Neural-network predictions:

We ran ML-r²SCAN+rVV10 on Ba12FeB3S20 (Pm) and found that its bulk over shear modulus is 2.0.
We ran ML-r²SCAN shifted to the HSE06 gap on Ca13Sn3Te15Rh2Se4 (P1) and found that its refractive index at long wavelengths is 3.1.
We ran ML-r2SCAN meta-GGA on Ca$_5$As$_2$Te$_2$ (P2$_1$/c) and found that its cohesive energy is 3.9 eV/atom.
We ran ML-HSEsol on SrIn16Se7S16 (Cm) and found that its volume is 29 Å³/atom.
When BaCuCrTe$_3$ (P2$_1$/m) is calculated with ML-r2SCAN meta-GGA, the elastic constant (C33) is 73 GPa.
We ran ML-r2SCAN meta-GGA on Na$_3$HSe$_2$O$_8$(111) (C2/c) and found that its filled surface states above valence top is 0.28 eV.
We ran ML-HSE06 hybrid DFT on LiBe11NbO13 (P3m1) and found that its refractive index is 1.9.
When TiGeRuO$_6$ (P31m) is calculated with ML-r2SCAN meta-GGA, the vibrational free energy (600 K) is -17 meV/atom.
We ran ML-r²SCAN+rVV10 with HSE06 band edges on CdS(100) [F$\bar{4}$3m] deposited on Ge(100) [Fd$\bar{3}$m] and found that its conduction offset (film less substrate) is -0.3 eV.
We ran ML-r2SCAN meta-GGA on Nb$_5$CrPt$_2$ (P$\bar{3}$m1) and found that its mean sound speed is 3.1 km/s.
We ran ML-r²SCAN+rVV10 with HSE06 band edges on Hf$_5$Te$_4$(100) [I4/m] deposited on Na$_2$O(110) [Fm$\bar{3}$m] (remark: this method failed a lab check) and found that its hole barrier is 3.4 eV.
We ran ML-r2SCAN meta-GGA on Co$_3$B$_{10}$Mo$_4$Rh$_3$ (Imm2) and found that its interband ε2 (0.75 eV) is 53.
We ran ML-r2SCAN meta-GGA on Y$_2$Pd$_2$Zn$_3$ (I4/m) and found that its Young's modulus is 75 GPa.
When Ca10Zn13Ag12Sn9Au8 (P4mm) is calculated with ML-r2SCAN meta-GGA, the absorption of a small sphere in water (400 to 700 nm) is 22 μm²/μm³.
When Sr2TiCd3Ir3 (R32) is calculated with ML-r²SCAN+rVV10, the lowest plasma frequency is 2.6 eV.
We ran ML-r2SCAN meta-GGA on mercury gallium telluride (I$\bar{4}$2m) and found that its largest harvesting figure is 0.1 GPa.